Estimated by a model fitted to DFT

Task: estimate the estimated r²SCAN+rVV10 result for orthorhombic ZrSi (010) on cubic YbHg (110).
Answer: work of separation 2.12 J/m²